RaMn(BO3)2 in R-3 by ML-r2SCAN+U (remark: without LO-TO splitting) -> maximum zone-center phonon frequency (no LO-TO splitting) 1238 1/cm
BaNi2Te3W6O27 in C2/m by ML-r2SCAN+U (remark: without LO-TO splitting) -> maximum zone-center phonon frequency (no LO-TO splitting) 979 1/cm
KSr7ScHRhO11 in P1 by ML-DFT (r2SCAN) (remark: without LO-TO splitting) -> maximum zone-center phonon frequency (no LO-TO splitting) 1563 1/cm
Cs4Cu6S5 in P31m by ML-r2SCAN+rVV10 (remark: without LO-TO splitting) -> maximum zone-center phonon frequency (no LO-TO splitting) 443 1/cm
CsMnSb in P4/nmm by ML-r2SCAN+rVV10 (remark: without LO-TO splitting) -> maximum zone-center phonon frequency (no LO-TO splitting) 191 1/cm
double perovskite Sr2InSbO6 by ML-DFT (r2SCAN) (remark: without LO-TO splitting) -> maximum zone-center phonon frequency (no LO-TO splitting) 744 1/cm
SrCu2(AsO4)2 in R-3 by ML-DFT (r2SCAN) (remark: without LO-TO splitting) -> maximum zone-center phonon frequency (no LO-TO splitting) 882 1/cm
Y9Bi3H30C32N5 in P-1 by ML-r2SCAN+rVV10 (remark: without LO-TO splitting) -> maximum zone-center phonon frequency (no LO-TO splitting) 3059 1/cm
ordered KBa0.875Sr0.125TaS4 in P-1 by ML-DFT (r2SCAN) (remark: without LO-TO splitting) -> maximum zone-center phonon frequency (no LO-TO splitting) 466 1/cm
BaGaTlTe4 in P4/nbm by ML-r2SCAN+rVV10 (remark: without LO-TO splitting) -> maximum zone-center phonon frequency (no LO-TO splitting) 211 1/cm
Cr2Co3ReNi4O12 in R-3 by ML-DFT (r2SCAN) (remark: without LO-TO splitting) -> maximum zone-center phonon frequency (no LO-TO splitting) 691 1/cm
Zn8Si18O41(BO3)2 in C2 by ML-DFT (r2SCAN) (remark: without LO-TO splitting) -> maximum zone-center phonon frequency (no LO-TO splitting) 1386 1/cm
LuScPt2Sb2 in P-4m2 by ML-DFT (r2SCAN) (remark: without LO-TO splitting) -> maximum zone-center phonon frequency (no LO-TO splitting) 218 1/cm
Sr3Y4MgSnS11 in C2/m by ML-DFT (r2SCAN) (remark: without LO-TO splitting) -> maximum zone-center phonon frequency (no LO-TO splitting) 312 1/cm
Mg2Ti8PbO17 in Cmmm by ML-r2SCAN+U (remark: without LO-TO splitting) -> maximum zone-center phonon frequency (no LO-TO splitting) 774 1/cm
Al6Si2GeTe3 in I-42d by ML-hybrid DFT (HSE06) (remark: without LO-TO splitting) -> maximum zone-center phonon frequency (no LO-TO splitting) 469 1/cm
Ba3AlS4H in Pnma by ML-r2SCAN+rVV10 (remark: without LO-TO splitting) -> maximum zone-center phonon frequency (no LO-TO splitting) 1010 1/cm
B3N3H2 in Pmmn by ML-r2SCAN+rVV10 (remark: without LO-TO splitting) -> maximum zone-center phonon frequency (no LO-TO splitting) 3140 1/cm
Cu2ZnTiAs4 in I-42m by ML-HSE06+D3 (remark: without LO-TO splitting) -> maximum zone-center phonon frequency (no LO-TO splitting) 310 1/cm
NiCoMnO5(OH) in Pmn21 by ML-DFT (r2SCAN) (remark: without LO-TO splitting) -> maximum zone-center phonon frequency (no LO-TO splitting) 2818 1/cm
Y3Mg5Ag15Te16S in P1 by ML-DFT (r2SCAN) (remark: without LO-TO splitting) -> maximum zone-center phonon frequency (no LO-TO splitting) 286 1/cm
Li2S in Fm-3m by ML-DFT (r2SCAN) (remark: without LO-TO splitting) -> maximum zone-center phonon frequency (no LO-TO splitting) 376 1/cm
CaMo3O10 in P21/c by ML-r2SCANh (remark: without LO-TO splitting) -> maximum zone-center phonon frequency (no LO-TO splitting) 1019 1/cm
strontium magnesium tungstate in P21/c by ML-hybrid DFT (HSE06) (remark: without LO-TO splitting) -> maximum zone-center phonon frequency (no LO-TO splitting) 865 1/cm
Sr2Ag2GeMo3O14 in Pmma by ML-hybrid DFT (HSE06) (remark: without LO-TO splitting) -> maximum zone-center phonon frequency (no LO-TO splitting) 967 1/cm
Hf5CN4 in R-3m by ML-DFT (r2SCAN) (remark: without LO-TO splitting) -> maximum zone-center phonon frequency (no LO-TO splitting) 610 1/cm
BaSr7V8O28 in Pm-3m by ML-DFT (r2SCAN) (remark: without LO-TO splitting) -> maximum zone-center phonon frequency (no LO-TO splitting) 972 1/cm
VSb3S8 in R-3m by ML-r2SCAN+rVV10 (remark: without LO-TO splitting) -> maximum zone-center phonon frequency (no LO-TO splitting) 347 1/cm
CrTeSe in Cm by ML-DFT (r2SCAN) (remark: without LO-TO splitting) -> maximum zone-center phonon frequency (no LO-TO splitting) 267 1/cm
Rb2PdI6 in Fm-3m by ML-r2SCAN+rVV10 (remark: without LO-TO splitting) -> maximum zone-center phonon frequency (no LO-TO splitting) 194 1/cm
Cu2InAlSe2S2 in Cmce by ML-DFT (r2SCAN) (remark: without LO-TO splitting) -> maximum zone-center phonon frequency (no LO-TO splitting) 425 1/cm
Ba2CaReY6 in P-4m2 by ML-PBEsol+U (remark: without LO-TO splitting) -> maximum zone-center phonon frequency (no LO-TO splitting) 180 1/cm